Properties predicted by machine learning for known or invented materials (not calculations)

the (1 0 0) Ti₃NbN surface (space group Pm3̄m, No. 221) was studied in ML-r²SCAN, where its work function equals 3.7 eV.
Within ML-GGA-PBEsol, the (101̄2) HfZrNi₆ surface (space group P6₃/mmc, No. 194) is found to have a work function of 4.3 eV.